# Machine-learning estimates for known or invented materials

We ran ML-DFT (r2SCAN) on Ge3O9Y2 in C2/m and found that its Poisson ratio is 0.318.

We ran ML-DFT (r2SCAN) on GeO6Ta2 in P2_12_12_1 and found that its vibrational free energy (100 K) is 63.9 meV/atom.